Estimated by a model fitted to DFT

Pm-3n V3Sn(100)/R-3 BaSnF6(01-12) interface; ML-predicted r²SCAN+rVV10 (remark: this method failed a lab check: work of separation); work of separation: 1.85 J/m²
Fm-3m Ac(111)/R-3m Ti8C5(0001) interface; ML-predicted r²SCAN+rVV10; work of separation: 2.99 J/m²
Pnma PdSi(011)/R-3c LaCuO3(01-12) interface; ML-predicted r²SCAN+rVV10; work of separation: 4.21 J/m²
P4132 Ta3Al2C(110)/Fm-3m VH2(110) interface; ML-predicted r²SCAN+rVV10; work of separation: 3.12 J/m²
I4/mmm Y2BiO2(001)/Pbam Bi2Al4O9(010) interface; ML-predicted r²SCAN+rVV10 (remark: this method failed a lab check: work of separation); work of separation: 1.42 J/m²
6H SiC(0001)B/P63/mmc LiO(0001) interface; ML-predicted r²SCAN+rVV10; work of separation: 4.86 J/m²
Cmcm HfSi2(010) on F-43m BN(110); ML-predicted r²SCAN+rVV10 (remark: this method failed a lab check: work of separation); work of separation: 2.2 J/m²
Imm2 Cu2GeTe3(010)/Cmcm BaPdS2(110) interface; ML-predicted r²SCAN+rVV10 (remark: this method failed a lab check: work of separation); work of separation: 0.63 J/m²
Im-3m Ta(110)/Fd-3m ScNi2(111) interface; ML-predicted r²SCAN+rVV10; work of separation: 4.91 J/m²
P42/mnm Ti2N(111)/R-3m Pt3Te4(0001) interface; ML-predicted r²SCAN+rVV10; work of separation: 2.23 J/m²
P-3m1 Ge2Sb2Te5(0001)/Fm-3m BaTe(100) interface; ML-predicted r²SCAN+rVV10; work of separation: 0.34 J/m²
P21/m MoTe2(001)/P-3m1 Tm2O2S(01-11) interface; ML-predicted r²SCAN+rVV10 (remark: this method failed a lab check: work of separation); work of separation: 0.32 J/m²
P63/mmc Os(0001)/P-31m SrSb2O6(10-11) interface; ML-predicted r²SCAN+rVV10 (remark: this method failed a lab check: work of separation); work of separation: 1.71 J/m²
Fm-3m MgO(100)/P4/nmm PbBrF(001) interface; ML-predicted r²SCAN+rVV10; work of separation: 0.32 J/m²
Fm-3m PbSe(100)/Fm-3m NaCl(100) interface; ML-predicted r²SCAN+rVV10; work of separation: 0.26 J/m²
film of Sc(0001) on LaPO4(010); ML-predicted r²SCAN+rVV10 (remark: this method failed a lab check: a work of adhesion's change between two substrates); work of separation: 1.11 J/m²